These calculated values have been blurred a little, so none is exact

{"compound": "monoclinic HfO2", "system": "Sc on Hf's site next to Ta on Hf's site", "method": "approximate HSE06", "reaction energy gain for Sc_Hf(-1) + Ta_Hf(-1) → Sc_Hf–Ta_Hf(-2) [eV]": -0.35}
{"compound": "wurtzite GaN", "system": "complex of In replacing a Ga atom and the N vacancy", "method": "approximate HSE06", "binding energy for E_F pinned at mid-gap [eV]": 0.71}
{"compound": "HfZrO4", "space_group": "Pc", "system": "Al on the Zr site next to a Ta atom occupying a Hf site, an ordered alloy", "method": "approximate HSE06", "binding energy of the complex formed via Al_Zr(-1) + Ta_Hf(+1) → Al_Zr–Ta_Hf(0) [eV]": -0.49}